Machine-learning estimates, not calculations

Q: What does ML-estimated r2SCAN+rVV10 give for cubic Si(110) on a rhombohedral NaHoS2(10-14) substrate?
A: The W_sep is 0.89 J/m2.

Q: What does ML-estimated r2SCAN+rVV10 give for orthorhombic W2C(111) on a tetragonal Sr2TiO4(001) substrate (remark: this method failed a lab check: work of separation)?
A: The W_sep is 1.48 J/m2.

Task: estimate the ML-estimated r2SCAN+rVV10 result for rhombohedral Ba2BiSbO6(11-20) on a cubic CsAu(110) substrate.
Answer: W_sep 0.46 J/m2

Q: What does ML-estimated r2SCAN+rVV10 give for monoclinic CuAl(001) on an orthorhombic SrHfO3(010) substrate (remark: this method failed a lab check: work of separation)?
A: The W_sep is 1.8 J/m2.

Q: What does ML-estimated r2SCAN+rVV10 give for rhombohedral RbLuSe2(10-14) on a rhombohedral RbLuS2(10-14) substrate?
A: The W_sep is 0.97 J/m2.

Q: What does ML-estimated r2SCAN+rVV10 give for TiSi2(001) [Fddd] on a rhombohedral BaTiF6(11-20) substrate (remark: this method failed a lab check: work of separation)?
A: The W_sep is 0.69 J/m2.

Q: What does ML-estimated r2SCAN+rVV10 give for R-3 MgPSe3(0001) on Fddd SrN6(001)?
A: The W_sep is 0.16 J/m2.

Task: estimate the ML-estimated r2SCAN+rVV10 result for the Be(0001)/Ta-terminated Ta2N(10−11) interface (remark: this method has passed no lab check, and failed one on pairs that react).
Answer: W_sep 3.95 J/m2